Machine-learning estimates for known or invented materials

According to ML-r2SCAN+rVV10, a-HfO2-ZrO2-ZnO (molar ratio 63:33:4) (remark: a learned potential made the glass) has a Young's modulus of 145 GPa.
According to ML-r2SCAN+rVV10, amorphous B52H26N22 at 2.363 g/cm³ (remark: a learned potential made the glass) has a Young's modulus of 302 GPa.
At the ML-r2SCAN+rVV10 level, a-Se77Si15Ga8 (remark: a learned potential made the glass) shows a Young's modulus of 14.1 GPa.
At the ML-r2SCAN+rVV10 level, a-Y2O3-WO3 (molar ratio 36.1:63.9) (remark: a learned potential made the glass) shows a Young's modulus of 67 GPa.
According to ML-r²SCAN, amorphous Co75K15Mo5B5 (remark: a learned potential made the glass; the modulus is about 15% above a fully relaxed glass's) has a Young's modulus of 64 GPa.
According to ML-r2SCAN+rVV10, amorphous Ta79Al21 oxide (remark: a learned potential made the glass) has a Young's modulus of 93 GPa.
At the ML-r²SCAN level, a-Zr59N30Ir11 (remark: a learned potential made the glass; the modulus is about 15% above a fully relaxed glass's) shows a Young's modulus of 147 GPa.
At the ML-r2SCAN+rVV10 level, a-In2O3-Ga2O3-SnO2 (16.5 mol% SnO2 and 9.2 mol% Ga2O3, balance In2O3) (remark: a learned potential made the glass) shows a Young's modulus of 111 GPa.
At the ML-r2SCAN+rVV10 level, a-HfO2-In2O3 (molar ratio 69.3:30.7) (remark: a learned potential made the glass) shows a Young's modulus of 126 GPa.
At the ML-r2SCAN+rVV10 level, a-Si0.53B0.47O1.18N0.39 (remark: a learned potential made the glass) shows a Young's modulus of 70 GPa.
At the ML-r2SCAN+rVV10 level, a-Al2O3-Bi2O3-ZrO2 (molar ratio 49.1:39.6:11.3) (remark: a learned potential made the glass) shows a Young's modulus of 82 GPa.
According to ML-r2SCAN+rVV10, a-In2O3-SiO2-SnO2 (molar ratio 50.4:33.1:16.5) (remark: a learned potential made the glass) has a Young's modulus of 99 GPa.
At the ML-r²SCAN level, Al20B20Mo60 amorphous alloy (remark: a learned potential made the glass; the modulus is about 15% above a fully relaxed glass's) shows a Young's modulus of 201 GPa.
At the ML-r2SCAN+rVV10 level, a-ZrO2-Y2O3-HfO2 (molar ratio 78.5:10.5:11) (remark: a learned potential made the glass) shows a Young's modulus of 137 GPa.
At the ML-r2SCAN+rVV10 level, a-Al0.83Zr0.17O1.47N0.08 (remark: a learned potential made the glass) shows a Young's modulus of 158 GPa.
According to ML-r2SCAN+rVV10, a-SiO2-Al2O3-ZnO (molar ratio 63.6:13.6:22.7) (remark: a learned potential made the glass) has a Young's modulus of 76 GPa.
According to ML-r2SCAN+rVV10, a-Nb2O5-SnO2-GeO2 (molar ratio 57.5:25.2:17.3) (remark: a learned potential made the glass) has a Young's modulus of 71 GPa.
At the ML-r²SCAN level, Al41Co25Mg23Hf11 amorphous alloy (remark: a learned potential made the glass; the modulus is about 15% above a fully relaxed glass's) shows a Young's modulus of 102 GPa.
At the ML-r2SCAN+rVV10 level, a-Si0.8La0.12Al0.08O0.55N0.9 (remark: a learned potential made the glass) shows a Young's modulus of 161 GPa.
At the ML-r2SCAN+rVV10 level, amorphous Si79Co16P5 oxide (remark: a learned potential made the glass) shows a Young's modulus of 64 GPa.
According to ML-r2SCAN+rVV10, a-HfO2-GeO2-La2O3 (molar ratio 58.2:36:5.8) (remark: a learned potential made the glass) has a Young's modulus of 108 GPa.
At the ML-r2SCAN+rVV10 level, a-Te48Ge38Se14 (remark: a learned potential made the glass) shows a Young's modulus of 23.0 GPa.
At the ML-r2SCAN+rVV10 level, a-ZnO-WO3-Ga2O3-In2O3 (molar ratio 51.4:39.3:4.9:4.4) (remark: a learned potential made the glass) shows a Young's modulus of 58 GPa.
At the ML-r2SCAN+rVV10 level, a-La0.54Zr0.38Pb0.08O0.66N0.66 (remark: a learned potential made the glass) shows a Young's modulus of 86 GPa.
According to ML-r2SCAN+rVV10, a-Hf0.71Al0.2Zr0.09O1.63N0.18 (remark: a learned potential made the glass) has a Young's modulus of 156 GPa.
According to ML-r2SCAN+rVV10, Y61P39 amorphous alloy (2.551 g/cm3) (remark: a learned potential made the glass) has a Young's modulus of 86 GPa.
According to ML-r2SCAN+rVV10, a-SnO2-SiO2-Y2O3-In2O3 (molar ratio 72.1:18.6:6.6:2.7) (remark: a learned potential made the glass) has a Young's modulus of 112 GPa.
According to ML-r2SCAN+rVV10, a-TiO2-Al2O3-HfO2 (molar ratio 48.5:18.3:33.1) (remark: a learned potential made the glass) has a Young's modulus of 141 GPa.
At the ML-r2SCAN+rVV10 level, a-SiO2-Y2O3-SrO (molar ratio 66.7:14.9:18.4) (remark: a learned potential made the glass) shows a Young's modulus of 77 GPa.
At the ML-r2SCAN+rVV10 level, amorphous Si72Mo28 oxynitride with 18% N (remark: a learned potential made the glass) shows a Young's modulus of 84 GPa.
According to ML-r2SCAN+rVV10, a-Si0.64La0.36O1.19N0.42 (remark: a learned potential made the glass) has a Young's modulus of 94 GPa.
According to ML-r2SCAN+rVV10, amorphous Ga38Sn37Si25 oxide (remark: a learned potential made the glass) has a Young's modulus of 102 GPa.